The numbers that follow are not calculations or measurements: all are machine-learned estimates of what the specified method would give. Some random noise has been added.

What does surrogate r2SCAN give for the interface segregation energy (lowest-energy interface site minus semiconductor bulk site) of the Nb/SiGe(001) heterointerface hosting interstitial F (remark: an idealized interface)? about -1.38 eV.
Surrogate r2SCAN+rVV10 impurity-modified work of separation for the Al3Sc(111)/C40-type TaSi2(0001) boundary decorated with 0.83 ML of S (remark: this method has passed no lab check, and failed one on pairs that react): 1.90 J/m2.
This section concerns the defect in Si (Fd-3m) made by adding interstitial Fe to a dopant-vacancy complex of composition B4V, whose trap binding energy (last interstitial only, all species neutral, positive if trapped) in surrogate HSE06 is 1.91 eV.
The surrogate HSE06 prediction for the neutral-pair binding energy (positive when the pair is more stable than its separate neutral parts) of a single Te atom replacing As paired with the Co_In substitutional defect at nearest-neighbour distance in InGaAs2 is 0.7 eV.
For reference, the surrogate r2SCAN dopant segregation energy for the Ir2Si/Si(111) heterointerface hosting an interstitial Mo atom (remark: an idealized interface) is -1.6 eV.
Surrogate HSE06 puts the defect binding energy (pair and separate parts all uncharged, positive means bound) for the As-on-Si substitution and the Re-on-Ge substitution side by side in SiGe, ordered as zinc blende (the real alloy is random) at about 1.1 eV.
Question: For the interface between Os(0001) and β-YF3-type YF3(001) containing 0.50 ML of N (remark: not checked against measurements), what is the relaxed adhesion energy (work per area to split the interface, minimized over which surface keeps the impurity) in surrogate r2SCAN? Answer: 0.40 J/m2.
In the surrogate HSE06 description of a pair of adjacent defects in 3C-SiC comprising Li at an interstitial site and Co substituting for Si, the binding energy (cost of moving the two defects far apart, all species neutral) is 2.1 eV.
Modelling an interstitial Co atom paired with substitutional P on the O site at nearest-neighbour distance in Sc2O3 with surrogate HSE06, one finds that the binding energy (energy released when two neutral defects form a neutral pair) is 3.9 eV.
Surrogate HSE06 pair binding energy (energy of the isolated neutral defects minus that of the neutral pair) for a complex of N on the O sublattice and an interstitial Au atom at nearest-neighbour separation in Cu2O (Pn-3m): 0.8 eV.
In the case of interstitial Hf at an interface site in the CoSi2 (fluorite type)/Si(111) stack (remark: an idealized interface), the interface segregation energy from surrogate r2SCAN is about -1.24 eV.
The surrogate HSE06 value of the association energy (energy released on pairing, with all species neutral) for substitutional As on the O site adjacent to substitutional W on the Ga site in Ga2O3 (C2/m) is -0.4 eV.
The table lists the surrogate r2SCAN work of separation (relaxed separated slabs minus the joined interface, per unit area, with the impurity on its preferred side) for an overlayer of In(101) on rock salt-type LiF(001) with a sheet density of 5.4e14 Zr atoms per cm² at the buried interface (remark: not checked against measurements) as about 0.5 J/m2.
Going by surrogate r2SCAN, the segregation energy per atom (most stable interface position minus a position inside the semiconductor) for the Ag_i defect at the junction of VSi2 and SiGe(001) (remark: an idealized interface) should be about -2.1 eV.
Checked the surrogate HSE06 incremental binding energy (separate cluster and interstitial minus the combined complex, all neutral) for the complex formed when an interstitial Cu atom joins a vacancy whose nearest neighbours include four Te in silicon and got 1.2 eV.
